Machine-learning estimates, not calculations

{"formula": "Pt₃Ge₂ (100) [Pnma]/Si (111) [Fd3̄m] junction", "xc": "surrogate r2SCAN+rVV10", "remark": "this method failed a lab check: work of separation", "work of separation [J/m²]": 3.2}
{"formula": "TiSi₂ (010) [Cmcm]/ScS (100) [Fm3̄m] junction", "xc": "surrogate r2SCAN+rVV10", "work of separation [J/m²]": 2.82}
{"formula": "CuAl (101̄) [C2/m]/HfSi₂ (010) [Cmcm] junction", "xc": "surrogate r2SCAN+rVV10", "work of separation [J/m²]": 3.19}
{"formula": "Al (100) [Fm3̄m]/V₃Ge (110) [Pm3̄n] junction", "xc": "surrogate r2SCAN+rVV10", "work of separation [J/m²]": 4.25}
{"formula": "Be (0001)/NaF (110) (rock salt structure) stack", "xc": "surrogate r2SCAN+rVV10", "remark": "this method failed a lab check: a work of adhesion's change between two substrates", "work of separation [J/m²]": 0.54}
{"formula": "P63/mmc Zr2InN(0001) on Fd-3m SrPd2(111)", "xc": "surrogate r2SCAN+rVV10", "work of separation [J/m²]": 2.43}
{"formula": "NaCl (110) [Fm3̄m]/ZnSnP₂ (100) [I4̄2d] junction", "xc": "surrogate r2SCAN+rVV10", "work of separation [J/m²]": 0.34}
{"formula": "NbIr₃ (110) [Pm3̄m]/Pd₄Se (110) [P4̄2₁c] junction", "xc": "surrogate r2SCAN+rVV10", "work of separation [J/m²]": 5.28}